Machine-learning estimates for known or invented materials (not simulated directly)

According to ML-r2SCAN+rVV10, an aluminum antimonide (111)B/germanium(111) stack (remark: this method failed a lab check) has a separation work of 1.49 J m-2. At the ML-r2SCAN+rVV10 level, a niobium digermanide (10-10)/silver orthosilicate (101) stack (remark: this method failed a lab check) shows a separation work of 2.56 J m-2. At the ML-r2SCAN+rVV10 level, a Sr3SnO(100)/calcium fluoride (110) stack, lattice match 2 (remark: this method failed a lab check) shows a separation work of 0.82 J m-2. At the ML-r2SCAN+rVV10 level, an A15 tungsten(100)/Al2Ge2O7(110) stack (remark: this method failed a lab check) shows a separation work of 2.29 J m-2. According to ML-r2SCAN+rVV10, a Gd3GaO6(110)/silicon(100) stack (remark: this method failed a lab check) has a separation work of 1.49 J m-2. At the ML-r2SCAN+rVV10 level, a SnSb2Te4(0001)/calcium uranate (01-12) stack (remark: this method failed a lab check) shows a separation work of 0.31 J m-2. At the ML-r2SCAN+rVV10 level, a MgCu2(100)/hafnium monosilicide (001) stack (remark: this method failed a lab check) shows a separation work of 2.84 J m-2. According to ML-r2SCAN+rVV10, a Cu2CdSnTe4(101)/strontium cyanamide (01-12) stack (remark: this method failed a lab check) has a separation work of 0.50 J m-2. According to ML-r2SCAN+rVV10, a lithium(100)/titanium monosilicide (110) stack (remark: this method failed a lab check) has a separation work of 1.75 J m-2. At the ML-r2SCAN+rVV10 level, an iron(110)/titanium carbide (100) stack (remark: this method failed a lab check) shows a separation work of 3.69 J m-2. According to ML-r2SCAN+rVV10, a trimolybdenum silicide (100)/germanium(110) stack, lattice match 2 (remark: this method failed a lab check) has a separation work of 3.03 J m-2. According to ML-r2SCAN+rVV10, a trinickel silicide (110)/beryllium telluride (110) stack (remark: this method failed a lab check) has a separation work of 2.21 J m-2. At the ML-r2SCAN+rVV10 level, Pnma SrZnO2(001) on Fd-3m Si(110), fit 3 (remark: this method failed a lab check) shows a separation work of 2.09 J m-2. According to ML-r2SCAN+rVV10, a bismuth selenide (0001)/rhombohedral alumina(01-12) stack, lattice match 2 (remark: this method failed a lab check) has a separation work of 0.36 J m-2. At the ML-r2SCAN+rVV10 level, Im-3m W(100) on P-4m2 InGaAs2(100) [zincblende (110)], fit 2 (remark: this method failed a lab check) shows a separation work of 3.25 J m-2. According to ML-r2SCAN+rVV10, a lutetium oxide (110)/barium zirconate (110) stack (remark: this method failed a lab check) has a separation work of 1.68 J m-2. At the ML-r2SCAN+rVV10 level, a barium orthoplumbate (001)/trigonal silicon nitride (10-10) stack (remark: this method failed a lab check) shows a separation work of 2.37 J m-2. At the ML-r2SCAN+rVV10 level, P6/mmm LaCu2(10-11) on Fm-3m TiC(100), fit 2 (remark: this method failed a lab check) shows a separation work of 2.30 J m-2. According to ML-r2SCAN+rVV10, a Nb2B3(010)/PtAl(100) stack (remark: this method failed a lab check) has a separation work of 3.53 J m-2. According to ML-r2SCAN+rVV10, a cuprous oxide (110)/potassium oxide (111) stack (remark: this method failed a lab check) has a separation work of 1.45 J m-2. According to ML-r2SCAN+rVV10, a zirconium monosilicide (001)/bismuth niobate (010) stack (remark: this method failed a lab check) has a separation work of 1.55 J m-2. At the ML-r2SCAN+rVV10 level, P63/mmc Hf(0001) on R-3m Ba3Nb2O8(01-12), fit 2 (remark: this method failed a lab check) shows a separation work of 1.50 J m-2. At the ML-r2SCAN+rVV10 level, a hexagonal silicon nitride (10-10)/La4Ti3O12(10-14) stack (remark: this method failed a lab check) shows a separation work of 2.54 J m-2. At the ML-r2SCAN+rVV10 level, P42/mnm GeO2(100) on P-3m1 CaMg2N2(0001) (remark: this method failed a lab check) shows a separation work of 0.96 J m-2.